Machine-learning estimates for possibly hypothetical materials (not first-principles results).

Formula	Method	Remark	Estimated band gap (tail states excluded) [eV]
amorphous indium-antimony-selenium (18 at.% In, 28 at.% Sb and 54 at.% Se)	ML-HSE06 hybrid DFT	a learned potential made the glass	1.72